Surrogate-model predictions

With ML-predicted HSE06, we obtain for the (La_Al + Sr_Al) complex in sapphire (Al₂O₃) a complex binding energy for Fermi level in the middle of the gap (energy released on pairing) of 0.27 eV.